Predictions of a model fitted to DFT for known or invented materials (not simulated directly).

With ML-DFT-PBEsol, we obtain for MnCo3Ge (R3m) a resistivity at 300 K of 17 μΩ cm.
With ML-DFT-r2SCAN, we obtain for PrPdGa2 (Cmmm) (remark: 4f levels left out) a predicted band gap of 0.0 eV.
Calculations on K2Nb4Si3O17 (P321) (temperature: 300) with ML-DFT-r2SCAN yield a mean lattice thermal conductivity with one isotope of each element at 300 K by the Boltzmann equation in r2SCAN of 2.1 W/(m K).
Calculations on a PdBi2 contact to 1L SnSe2 with ML-r²SCAN+rVV10 yield a unrelaxed work of separation of 0.5 J/m².
With ML-DFT-r2SCAN, we obtain for Sr2Pt12Ag7 (P-6) a predicted band gap of 0.0 eV.
Calculations on Al2RhSe5 (Pmn21) with ML-DFT-HSE06 yield a predicted band gap of 0.0 eV.
With ML-DFT-r2SCAN, we obtain for a Sc2ZrIr9(100) slab (P4/mmm) a surface energy of 2.6 J/m².
Calculations on Mn8Cr4SbAs3S24 (Pc) with ML-r²SCAN+rVV10 yield a predicted band gap of 0.0 eV.
With ML-HSE06, on the structure from r²SCAN, we obtain for NdNb3O6 (P6322) an electronic permittivity in HSE06 of 7.8.
With ML-DFT (LDA), we obtain for Sc3NiPd2Ga3 (P-62m) a predicted band gap of 0.0 eV.
With ML-DFT-r2SCAN, we obtain for an AsPd2P2(101) slab (I4/mmm) a work function of 4.9 eV.
Calculations on CsCdInS3 (Cmcm) with ML-DFT-r2SCAN yield an electronic permittivity by r2SCAN of 4.9.